Estimates for ideal, clean interfaces

At the ML-estimated r²SCAN+rVV10 level, the cubic PbF2(111)/cubic GeTe(100) interface shows a work of separation of 0.36 J/m².

At the ML-estimated r²SCAN+rVV10 level, the Rh(001)/anti-CdI2-structured Nb2C(0001) interface (remark: this method has passed no lab check, and failed one on pairs that react) shows a work of separation of 6.42 J/m².

At the ML-estimated r²SCAN+rVV10 level, the hexagonal TaB2(10-11)/cubic MgRh2O4(110) interface (remark: this method failed a lab check: work of separation) shows a work of separation of 3.18 J/m².

According to ML-estimated r²SCAN+rVV10, Pt(111) on ZnTiO3(0001) (ilmenite structure) (remark: this method failed a lab check: a work of adhesion's change between two substrates) has a work of separation of 1.18 J/m².